Estimates from a network trained on simulations for possibly hypothetical materials (not simulated directly)

Pm-3n W(110) on 4H SiC(10-10) by ML-r2SCAN+rVV10 (remark: this method failed a lab check) → ideal work of separation (W_sep) 4.69 J/m²
amorphous As₃₁Ge₁₂Sb₆Te₅₁ by ML-r2SCAN+rVV10 (remark: a learned potential made the glass) → ρ 5.36 g/cm³
tetragonal Ag₃CrS₄ in No. 121 by ML-r2SCAN → plasma frequency ω_p 1.50 eV
monoclinic CrO₃ in No. 12 by ML-r2SCAN+U+rVV10 → B_0 20.0 GPa
Al₃C–a-SiO₂ interface by ML-r2SCAN (remark: a learned potential made the glass) → unrelaxed work of adhesion 1.04 J/m²
rhombohedral RbAuO₂ in No. 148 by ML-r2SCAN → estimated band-gap energy 2.09 eV
tetragonal Ba₃O₂Te in No. 139 by ML-r2SCAN → isotope-pure κ_ph at room temperature, averaged over directions (BTE, r2SCAN) 1.91 W/m-K
Y5Cu in Cmmm by ML-r2SCAN → ΔE_f 0.02 eV/atom
W(110) on a NaTaO₃(120) substrate by ML-r2SCAN+rVV10 with HSE06 band edges → barrier height Φ_Bn 0.12 eV
orthorhombic Mg₂ZnF₆ in No. 58, V_{F} migration, ion charge: -1, path: the easiest by ML-r2SCAN on a learned potential's paths → migration barrier E_m 0.52 eV
monoclinic Ag₃PdF₇ in No. 8 by ML-HSE06 → optical permittivity ε_opt 4.31
interface of AlSb with InAs₀.₁₂₅P₀.₅₆₂₅Sb₀.₃₁₂₅ on GaSb(001) by ML-HSE06 + SOC (remark: this method failed a lab check) → conduction-band edge of InAs₀.₁₂₅P₀.₅₆₂₅Sb₀.₃₁₂₅ above that of AlSb -1.05 eV